# Values estimated by a neural network for possibly hypothetical materials (not simulated directly)

BaBe2V2O8 (No. 147) by ML-HSE06 -> electronic dielectric constant 3.22
Sr2CaCuGa2F14 (No. 15) by ML-HSE06 -> electronic dielectric constant 2.19
ZnBeTe2 (No. 156) by ML-r2SCAN and r2SCAN+rVV10 -> electronic dielectric constant 7.35
double perovskite Ca2FeIrO6 by ML-HSE06 -> electronic dielectric constant 8.0
Ta2VF12 (No. 2) by ML-HSE06 -> electronic dielectric constant 2.25
CsCeSe2 (No. 166) by ML-HSE06 -> electronic dielectric constant 4.61
NaNd(SO4)2 (No. 2) by ML-HSE06 -> electronic dielectric constant 2.64
K7LiNi8O12 (P1) by ML-r2SCAN -> ion-clamped dielectric constant (r²SCAN) 4.12